Task: estimate the ML-r²SCAN result for PtIn5 in Cmmm.
Answer: imaginary part of the dielectric constant due to interband transitions at 5 eV 3.64

Task: estimate the ML-r²SCAN result for Y2InN in R-3m.
Answer: imaginary part of the dielectric constant due to interband transitions at 5 eV 5.91

Q: What does ML-r2SCAN+rVV10 give for Ba3Ni16Sb4As21Rh21 in Pmn21?
A: The imaginary part of the dielectric constant due to interband transitions at 5 eV is 7.93.

Task: estimate the ML-r²SCAN result for Ta3AsFe in C2/m.
Answer: imaginary part of the dielectric constant due to interband transitions at 5 eV 13.1

Task: estimate the ML-r²SCAN result for V2RuIr in Amm2.
Answer: imaginary part of the dielectric constant due to interband transitions at 5 eV 11.9

Task: estimate the ML-r²SCAN result for Hf3Nb2Mn in Cmmm.
Answer: imaginary part of the dielectric constant due to interband transitions at 5 eV 11.2

Task: estimate the ML-r²SCAN result for CaCoPdSi2 in C2.
Answer: imaginary part of the dielectric constant due to interband transitions at 5 eV 6.57

Task: estimate the ML-r²SCAN result for Sb4Cu3P2 in P-3m1.
Answer: imaginary part of the dielectric constant due to interband transitions at 5 eV 6.75

Task: estimate the ML-r²SCAN result for Ti16AlSi31 in C2.
Answer: imaginary part of the dielectric constant due to interband transitions at 5 eV 18.6

Q: What does ML-r²SCAN give for Y4OsRh in C2/c?
A: The imaginary part of the dielectric constant due to interband transitions at 5 eV is 6.88.

Task: estimate the ML-r2SCAN+rVV10 result for SbAs2S4 in R-3m.
Answer: imaginary part of the dielectric constant due to interband transitions at 5 eV 7.28

Q: What does ML-r²SCAN give for Pt3Al7 in P-1?
A: The imaginary part of the dielectric constant due to interband transitions at 5 eV is 8.6.

Task: estimate the ML-r²SCAN result for Pd6Sn2P in P-62m.
Answer: imaginary part of the dielectric constant due to interband transitions at 5 eV 7.04

Task: estimate the ML-r²SCAN result for TiFe6Mo6Se6S4 in P-1.
Answer: imaginary part of the dielectric constant due to interband transitions at 5 eV 9.0

Task: estimate the ML-r²SCAN result for Sn8Au2Se in Imm2.
Answer: imaginary part of the dielectric constant due to interband transitions at 5 eV 4.42

Task: estimate the ML-r²SCAN result for Ti5Co2CuC5 in P4/mmm.
Answer: imaginary part of the dielectric constant due to interband transitions at 5 eV 10.0

Task: estimate the ML-r²SCAN result for LaScPt in Pnma.
Answer: imaginary part of the dielectric constant due to interband transitions at 5 eV 9.6

Q: What does ML-r²SCAN give for MgPd2Ga2 in C2/m?
A: The imaginary part of the dielectric constant due to interband transitions at 5 eV is 6.62.

Task: estimate the ML-r²SCAN result for YLaPt4 in F-43m.
Answer: imaginary part of the dielectric constant due to interband transitions at 5 eV 7.98

Q: What does ML-r²SCAN give for Cu3GeSe4 in I-42m?
A: The imaginary part of the dielectric constant due to interband transitions at 5 eV is 7.44.

Q: What does ML-r²SCAN give for Ca4TaAl5FePd in P-42m?
A: The imaginary part of the dielectric constant due to interband transitions at 5 eV is 5.31.

Task: estimate the ML-r²SCAN result for Pd8GaSi2 in C2/m.
Answer: imaginary part of the dielectric constant due to interband transitions at 5 eV 6.02

Task: estimate the ML-r²SCAN result for Mn2PdPt in Cmmm.
Answer: imaginary part of the dielectric constant due to interband transitions at 5 eV 6.41

Q: What does ML-r²SCAN give for BaPdCuIr in R3m?
A: The imaginary part of the dielectric constant due to interband transitions at 5 eV is 5.01.

Q: What does ML-r²SCAN give for Nb6ZnP2 in P-62m?
A: The imaginary part of the dielectric constant due to interband transitions at 5 eV is 10.5.

Q: What does ML-r²SCAN give for LaSnGa6 in P4/mmm?
A: The imaginary part of the dielectric constant due to interband transitions at 5 eV is 5.10.

Q: What does ML-r²SCAN give for UAg2 in I4/mmm?
A: The imaginary part of the dielectric constant due to interband transitions at 5 eV is 6.78.

Q: What does ML-r²SCAN give for La2ScC4Ga3 in P-4m2?
A: The imaginary part of the dielectric constant due to interband transitions at 5 eV is 8.8.

Task: estimate the ML-r²SCAN result for Li2DyIn3Ir3 in Pm.
Answer: imaginary part of the dielectric constant due to interband transitions at 5 eV 6.82

Q: What does ML-r²SCAN give for YTi6Zn6 in P3?
A: The imaginary part of the dielectric constant due to interband transitions at 5 eV is 7.08.

Task: estimate the ML-r²SCAN result for Zn8Ni3Sn4Te6Pt3 in Amm2.
Answer: imaginary part of the dielectric constant due to interband transitions at 5 eV 8.45

Task: estimate the ML-r²SCAN result for ScAuIn2 in I4/mmm.
Answer: imaginary part of the dielectric constant due to interband transitions at 5 eV 6.33